Estimated by a model fitted to DFT

Crystal  Method  Work of separation per unit area [J m⁻²]
hexagonal Tb(10-11) on top of B2 TiTc(110)  surrogate r²SCAN+rVV10  3.25